- tetragonal manganese(III) oxychloride (P4/nmm, tetragonal): ML-r²SCAN+rVV10 electron band mass 0.97 m_0
- trigonal calcium hexafluorozirconate (P-31c, trigonal): ML-r2SCAN electron band mass 14.3 m_0
- Na2Li2IrO4 (C2/m): ML-r2SCAN electron band mass 7.0 m_0
- tetragonal K2MgV2O7 (P-421m, tetragonal): ML-r²SCAN+U+rVV10 electron band mass 19.3 m_0
- orthorhombic SrTa2O4 (Pmmn, orthorhombic): ML-r2SCAN electron band mass 1.08 m_0
- GdTa3O9 (P21/m): ML-r2SCAN electron band mass 1.16 m_0
- monoclinic KVSiSe2S (C2/m, monoclinic): ML-r²SCAN+rVV10 electron band mass 2.62 m_0
- triclinic KLiGeF6 (P-1, triclinic): ML-r²SCAN+rVV10 electron band mass 0.74 m_0
- rhombohedral CaPt(SeO4)3 (R3c, rhombohedral): ML-r2SCAN electron band mass 2.67 m_0
- orthorhombic Fr3Pb2F7 (Pmc21, orthorhombic): ML-r2SCAN electron band mass 0.73 m_0
- monoclinic C17H19NO2S (Cc, monoclinic): ML-r²SCAN+rVV10 electron band mass 6.9 m_0
- tetragonal Fr6Rb2Fe5F24 (I4/mmm, tetragonal): ML-r²SCAN+U electron band mass 27.1 m_0